Surrogate-model predictions

LaMg3(110) [Fm-3m]/TaRu(101) [P4/mmm] junction by surrogate r2SCAN+rVV10 => work per unit area to separate the interface into two free surfaces 2.89 J m-2
MgF2(110) [P42/mnm]/ZrO2(110) [Fm-3m] junction by surrogate r2SCAN+rVV10 => work per unit area to separate the interface into two free surfaces 1.05 J m-2
Fm-3m CoSi2(110) on F-43m CdTe(110) by surrogate r2SCAN+rVV10 (remark: this method failed a lab check: work of separation) => work per unit area to separate the interface into two free surfaces 1.05 J m-2
LaRh2(100) [Fd-3m]/YIr2(110) [Fd-3m] junction by surrogate r2SCAN+rVV10 => work per unit area to separate the interface into two free surfaces 3.58 J m-2